crystal & space group & theory & small-sphere absorption in water over the 700–1350 nm range [μm²/μm³] \\
\hline
Sc3Pt3PdGe2 & P-62m & ML-r2SCAN & 5.77 \\
Au10PtNbSr4Ba4 & C2/m, monoclinic & ML-r2SCAN & 8.02 \\
Pt6Ni6Zn2Nb3Ta2 & C2/c, monoclinic & ML-r2SCAN & 3.66 \\
RhNb2Ti2 & I4/mmm, tetragonal & ML-r2SCAN & 3.25 \\